Estimated by a model fitted to DFT

| compound | method | remark | work of separation [J/m²] |
|---|---|---|---|
| cubic CuI(100) grown on cubic SrF2(110) | ML-estimated r²SCAN+rVV10 | - | 0.3 |
| cubic DyH2(110) grown on cubic LaZn(110) | ML-estimated r²SCAN+rVV10 | - | 1.8 |
| tetragonal NbAs(001) grown on tetragonal ZnGeP2(100) | ML-estimated r²SCAN+rVV10 | this method failed a lab check: work of separation | 3.3 |
| P63/mmc Nb2GaC(0001) on P-421m AgYTe2(101) | ML-estimated r²SCAN+rVV10 | this method failed a lab check: work of separation | 2.2 |
| cubic HoHg(100) grown on rhombohedral Pd20Te7(11-20) | ML-estimated r²SCAN+rVV10 | - | 3.5 |
| Pnnm InS(101) on Pnma BaCu2S2(100) | ML-estimated r²SCAN+rVV10 | - | 1 |
| cubic MgCu2(100) grown on orthorhombic CaTi2O4(001) | ML-estimated r²SCAN+rVV10 | - | 1.5 |
| Fm-3m Co2MnSi(111) on I41/amd TiO2(101) | ML-estimated r²SCAN+rVV10 | this method failed a lab check: work of separation | 1.7 |
| F-43m TaRuSb(100) on Pm-3m Na3OCl(100) | ML-estimated r²SCAN+rVV10 | - | 1.7 |
| Au(111) bonded to LiF(001) | ML-estimated r²SCAN+rVV10 | this method failed a lab check: a work of adhesion's change between two substrates | 0.4 |
| cubic LiZn(111) grown on tetragonal MoO2(101) | ML-estimated r²SCAN+rVV10 | - | 2 |
| cubic MgPd(111) grown on hexagonal HfB2(10-11) | ML-estimated r²SCAN+rVV10 | - | 3 |